Learned estimates of DFT results for materials that may not exist (not first-principles results).

ML-r2SCAN with hybrid band edges run on 4H-SiC with an amorphous Ca0.7Be0.3O overlayer (remark: a learned potential made the glass; this method failed a lab check) finished: conduction band discontinuity (Ca0.7Be0.3O1 minus 4H-SiC) = -0.12 eV
ML-r2SCAN with hybrid band edges run on amorphous Al2Ca2O5 on InGaAs2 (remark: a learned potential made the glass; this method failed a lab check) finished: conduction band discontinuity (Al2Ca2O5 minus InGaAs2) = 2.84 eV
ML-r2SCAN with hybrid band edges run on amorphous Al0.5Ta0.5O1.71N0.19 on Ge (remark: a learned potential made the glass; this method failed a lab check) finished: conduction band discontinuity (Al0.5Ta0.5O1.71N0.19 minus Ge) = 1.89 eV
ML-r2SCAN with hybrid band edges run on GaSb with an amorphous P0.7La0.3O2.2 overlayer (remark: a learned potential made the glass; this method failed a lab check) finished: conduction band discontinuity (P0.7La0.3O2.2 minus GaSb) = 4.00 eV
ML-r2SCAN with hybrid band edges run on InGaAs2 with an amorphous Zr0.9Sc0.1O1.95 overlayer (remark: a learned potential made the glass; this method failed a lab check) finished: conduction band discontinuity (Zr0.9Sc0.1O1.95 minus InGaAs2) = 2.35 eV
ML-r2SCAN with hybrid band edges run on amorphous Al0.8Zr0.2O1.6 on AlGaAs2 (remark: a learned potential made the glass; this method failed a lab check) finished: conduction band discontinuity (Al0.8Zr0.2O1.6 minus AlGaAs2) = 1.49 eV
ML-r2SCAN with hybrid band edges run on amorphous Nb0.9La0.1O2.4 on Si (remark: a learned potential made the glass; this method failed a lab check) finished: conduction band discontinuity (Nb0.9La0.1O2.4 minus Si) = 0.29 eV
ML-r2SCAN with hybrid band edges run on GaN with an amorphous Si0.9Ca0.1O1.9 overlayer (remark: a learned potential made the glass; this method failed a lab check) finished: conduction band discontinuity (Si0.9Ca0.1O1.9 minus GaN) = 3.78 eV
ML-r2SCAN with hybrid band edges run on 4H-SiC with an amorphous Al0.7Hf0.3O1.65 overlayer (remark: a learned potential made the glass; this method failed a lab check) finished: conduction band discontinuity (Al0.7Hf0.3O1.65 minus 4H-SiC) = 1.12 eV
ML-r2SCAN with hybrid band edges run on SiGe3 with an amorphous Ga0.6P0.4O1.9 overlayer (remark: a learned potential made the glass; this method failed a lab check) finished: conduction band discontinuity (Ga0.6P0.4O1.9 minus SiGe3) = 1.85 eV
ML-r2SCAN with hybrid band edges run on Si with an amorphous Hf0.7Ti0.3O1.45N0.36 overlayer (remark: a learned potential made the glass; this method failed a lab check) finished: conduction band discontinuity (Hf0.7Ti0.3O1.45N0.36 minus Si) = 0.53 eV
ML-r2SCAN with hybrid band edges run on MoS2 monolayer with an amorphous Ta0.6Si0.4N1.5 overlayer (remark: a learned potential made the glass; this method failed a lab check) finished: conduction band discontinuity (Ta0.6Si0.4N1.5 minus MoS2) = 0.81 eV
ML-r2SCAN with hybrid band edges run on Ge with an amorphous Y0.8Si0.2O1.16N0.29 overlayer (remark: a learned potential made the glass; this method failed a lab check) finished: conduction band discontinuity (Y0.8Si0.2O1.16N0.29 minus Ge) = 2.38 eV
ML-r2SCAN with hybrid band edges run on amorphous Hf0.5Si0.5O1.71N0.19 on Ga2AsSb (remark: a learned potential made the glass; this method failed a lab check) finished: conduction band discontinuity (Hf0.5Si0.5O1.71N0.19 minus Ga2AsSb) = 3.03 eV
ML-r2SCAN with hybrid band edges run on amorphous Y0.9Zn0.1O1.45 on GaN (remark: a learned potential made the glass; this method failed a lab check) finished: conduction band discontinuity (Y0.9Zn0.1O1.45 minus GaN) = 1.19 eV
ML-r2SCAN with hybrid band edges run on GaN with an amorphous Nb0.8Ti0.2O2.4 overlayer (remark: a learned potential made the glass; this method failed a lab check) finished: conduction band discontinuity (Nb0.8Ti0.2O2.4 minus GaN) = 0.76 eV